Estimates, from a fitted model

Columns: ML-estimated static dielectric constant; ML-estimated formation enthalpy [eV/atom]; ML-estimated band gap [electron volts]; ML-estimated volume per atom [Å³]
Sr₃Sc₂O₅S, 18.7, -3.39, 4.42, 15.95
NiMo₀.₇₅W₀.₂₅O₄, 12.5, -1.80, 1.96, 11.05
Sr₅Sb₂V₂O₁₅, 11.8, -2.75, 3.27, 14.10
In₃Fe₆Mo₃S₁₄, 17.4, -0.66, 0.70, 18.76
BaWO₃(SO₃), 11.2, -2.28, 4.05, 14.69
ScCN₂, 11.9, -1.03, 3.42, 12.54
Ba₂V₃HS₉, 14.1, -1.31, 0.97, 21.6
GdCoO3, 18.2, -2.59, 1.27, 10.54
Rb3LaB6O12, 6.1, -2.77, 5.39, 14.71
YbBS₃, 11.7, -1.36, 2.07, 19.20
Sn₀.₉₁Pr₀.₀₉O₂, 13.5, -2.11, 3.98, 12.09
Gd₂MnMgO₆, 19.2, -3.18, 2.63, 11.19
calcium selenite, 9.1, -2.12, 4.94, 14.19
TlCeBaH2O2, 19.9, -1.86, 1.72, 18.01
Br₀.₆Cl₀.₄, 4.32, -0.11, 2.32, 31.4
Sr₂HoNbO₆, 28.3, -3.42, 3.91, 14.01
Pn3̄m Zn₂O, 10.8, -0.92, 1.85, 14.12
RuPtSbO₆, 13.6, -1.15, 1.10, 11.08
InP₂H₅O₉, 6.2, -1.80, 5.51, 10.27
Bi3Pb5SBr3O11, 33.4, -1.33, 2.82, 19.17
iodine trifluoride, 5.3, -1.33, 3.13, 17.30
AgCBi, 15.0, 0.68, 1.06, 21.3
Ca₂Sb₆O₁₇, 12.2, -1.96, 3.74, 12.25
cubic FeHfF₆, 5.4, -3.40, 3.86, 16.44
P2₁3 Cs₂Ni₂Mo₃O₁₂, 7.0, -1.94, 2.69, 17.60
Ba₂AlSbO₆, 15.2, -2.87, 3.82, 12.67
C2 Y(BO₂)₃, 8.3, -3.08, 6.91, 9.77
Tb₂TeMo₆H₃₆O₄₂, 7.1, -1.44, 3.88, 10.45
Ba₁.₈₇Sr₀.₀₅Nd₀.₀₄Ce₀.₀₄MgGe₂O₇, 8.9, -2.74, 5.18, 16.13
NaTa0.11Nb0.89O3, 50, -2.72, 3.43, 12.08
ClBr, 4.03, -0.12, 2.50, 30.6
Ca3Fe3N5, 19.1, -0.74, 0.62, 13.52